Neural-network predictions for known or invented materials:

| Formula | Symmetry | Functional | Result |
|---|---|---|---|
| Ti5Nb5Cu6Si20Pd4 | P4mm, No. 99 | ML-DFT-r2SCAN | reflectance at a wavelength of 650 nm 55.1 % |
| FrNpTe2 | P63/mmc | ML-r2SCAN+rVV10 | c-axis electron effective mass 0.66 m0 |